Estimated by a model fitted to DFT

Formula  Theory  Remark  Work of separation [J/m²]
Bi(0001) on a NiGe(111) substrate  ML-estimated r²SCAN+rVV10  this method has passed no lab check, and failed one on pairs that react  0.85
TlBiTe₂(10-14) (R-3m)/SnSe(010) (Cmcm)  ML-estimated r²SCAN+rVV10  -  0.44